According to ML-HSE06 hybrid DFT, CO₄Si (P2/c) has an estimated least direct gap of 8.02 eV.
According to ML-r2SCAN+rVV10, Sn2ZrSe6 (C2/m) has an estimated least direct gap of 0.69 eV.
At the ML-HSE06 hybrid DFT level, BaLa₂Se₄ (I4̄2d) shows an estimated least direct gap of 2.66 eV.
According to ML-HSE06 hybrid DFT, MoNi₂O₆Sn (R3) has an estimated least direct gap of 1.62 eV.
At the ML-r2SCAN+rVV10 level, BaS₂Sb₂Te₂ (R3̄m) shows an estimated least direct gap of 0.79 eV.
At the ML-HSE06 hybrid DFT level, AcWO4Cl (C2/m) shows an estimated least direct gap of 5.24 eV.
At the ML-r2SCAN+rVV10 level, Bi₂Cs₃NpSe₆ (C2/m) shows an estimated least direct gap of 1.20 eV.
At the ML-r2SCAN meta-GGA level, Al₂HfO₅ (Cmc2₁) shows an estimated least direct gap of 5.75 eV.
According to ML-r2SCANh, NaO₈Se₂Tl (Pnn2) has an estimated least direct gap of 3.18 eV.
According to ML-r2SCAN meta-GGA, Ga9Sb7Se9 (R3) has an estimated least direct gap of 1.09 eV.
According to ML-HSE06 hybrid DFT, Mg2Zn2Hg2Te3Se3 (I-4m2) has an estimated least direct gap of 1.35 eV.
At the ML-r2SCAN+rVV10 level, Ge₁₆H₁₄N₄ (P1̄) shows an estimated least direct gap of 1.01 eV.
At the ML-HSE06 hybrid DFT level, C₁₂H₇NCl₂O₃S (P1̄) shows an estimated least direct gap of 3.97 eV.
According to ML-HSE06 hybrid DFT, CaCl₆InY (P3̄1c) has an estimated least direct gap of 4.53 eV.
According to ML-r2SCAN meta-GGA, ScHf3N5 (P-31m) has an estimated least direct gap of 1.33 eV.
At the ML-HSE06 hybrid DFT level, Ag₄Ba₃Sc₄Se₃Te₈ (Amm2) shows an estimated least direct gap of 1.18 eV.